Estimated by a model fitted to DFT

Task: estimate the ML-r2SCAN+rVV10 result for the orthorhombic ScGe (010)/kesterite-type Cu₂ZnSnS₄ (001) interface (remark: this method failed a lab check: work of separation).
Answer: work of separation 2 J/m²

Q: What does ML-r2SCAN+rVV10 give for the CuAu-I-type MnPt (001)/trigonal CaMg₂Bi₂ (0001) interface (remark: this method failed a lab check: work of separation)?
A: The work of separation is 1.8 J/m².

Q: What does ML-r2SCAN+rVV10 give for the tetragonal WB (001)/CsCl-type YAg (100) interface?
A: The work of separation is 3.7 J/m².

Q: What does ML-r2SCAN+rVV10 give for the cubic Ca (111)/face-centered cubic Pd (110) interface?
A: The work of separation is 3.8 J/m².

Q: What does ML-r2SCAN+rVV10 give for the hexagonal CrSb (0001)/rhombohedral InSe (0001) interface (remark: this method failed a lab check: work of separation)?
A: The work of separation is 1.7 J/m².

Q: What does ML-r2SCAN+rVV10 give for the body-centered cubic Li (100)/rhombohedral AlF₃ (011̄2) interface (remark: this method failed a lab check: work of separation)?
A: The work of separation is 1.2 J/m².

Task: estimate the ML-r2SCAN+rVV10 result for the orthorhombic PtF₄ (010)/rhombohedral NaBiO₃ (0001) interface.
Answer: work of separation 0.7 J/m²

Task: estimate the ML-r2SCAN+rVV10 result for Pm-3m LaZn(110) on Fm-3m CoSi2(111).
Answer: work of separation 2.8 J/m²